ML-HSE06 with spin-orbit coupling where it matters, averaged at 300 K, over all directions predicts that HgGa2Se3 [Pmma] has a mean hole mass in HSE06 of 0.52 mₑ.